Calculated results with some random noise added

1. MgO, Sb_i diffusion, -1 charge state: approximate HSE06 migration barrier for 3D percolation 0.83 eV
2. zircon-type HfSiO4, Ru_i diffusion, +1 charge state, unpaired electrons: 1: approximate r²SCAN (remark: If the spin changes on the way, to 3 unpaired electrons, the barrier in r2SCAN could be as low as 1.05 eV; If the spin changes on the way, to 3 unpaired electrons, the barrier in HSE06 could be as low as 1.08 eV) migration barrier E_m in the [0 0 1] direction 1.29 eV
3. Al2O3 in R-3c, W migration by the interstitial mechanism, corundum, charge +2, unpaired electrons: 2: approximate r²SCAN (remark: 1 of the search's elastic bands or relaxations gave no result, which could hide a lower path) migration barrier E_m in the [0 0 1] direction 3.8 eV
4. polar orthorhombic HfO2, Br_i diffusion, -1 charge state: approximate HSE06 (remark: In r2SCAN a form with the displaced host atom further from the guest, or the host further rearranged, lies up to 0.3 eV below the lowest compact form) migration barrier E_m in the [0 0 1] direction 1.1 eV
5. rhombohedral YOF, Pd_i diffusion, neutral: approximate r²SCAN barrier to migration along the (0 0 1) plane 1.43 eV
6. WS2 in P63/mmc, He migration by the interstitial mechanism, bulk 2H, charge 0: approximate HSE06 barrier to migration along the (0 0 1) plane 1.4 eV
7. bixbyite Sc2O3, Ni_i diffusion, +2 charge state, unpaired electrons: 2: approximate r²SCAN migration barrier for 3D percolation 1.62 eV
8. NiSi in Pnma, As migration by the vacancy mechanism, orthorhombic, on Si's site, paired with a vacancy of Si: approximate r²SCAN migration barrier E_m in the [0 1 0] direction 1.95 eV